Values estimated by a neural network for real and hypothetical materials (not first-principles results):

At the ML-r²SCAN level, MoNb4Ta3 (P4/mmm, tetragonal) shows an absorptive part of the interband relative permittivity at 2 eV of 16.7.
According to ML-r²SCAN, Gd4BC2Cl3 (P21/m, monoclinic) has an absorptive part of the interband relative permittivity at 2 eV of 5.05.
At the ML-r²SCAN level, ordered Hf0.5Ti1.5BS (P3m1, trigonal) shows an absorptive part of the interband relative permittivity at 2 eV of 16.2.
At the ML-r²SCAN level, CrTa2P6 (P6/mmm, hexagonal) shows an absorptive part of the interband relative permittivity at 2 eV of 19.5.